Rough figures, taken from calculations and perturbed at random

According to approximate HSE06, La at the Ca position paired with Na at the Ca position in α-CaF2 has a (+/0) defect level above the top of the valence band of 1.39 eV.
At the approximate HSE06 level, Si at the Zn position paired with Sn at the Zn position in wurtzite ZnO (remark: Si_Zn–Sn_Zn(+4) may not be converged) shows a (4+/2+) defect level above the top of the valence band of 1.3 eV.